Surrogate-model predictions

Calculations on an oxygen–nitrogen defect pair (O$_{\mathrm{C}}$–N$_{\mathrm{i}}$) in cubic C (carbon) [Fd-3m, no. 227] with ML-predicted hybrid DFT (HSE06) (remark: shallow levels aren't counted) yield a (+/0) defect level above the top of the valence band of 1.8 eV. With surrogate hybrid DFT (HSE06), we obtain for an arsenic–chlorine defect pair (As$_{\mathrm{Al}}$–Cl$_{\mathrm{O}}$) in α-aluminum(III) oxide [R-3c, no. 167] (remark: shallow levels aren't counted) a (−/2−) defect level above the top of the valence band of 7.37 eV.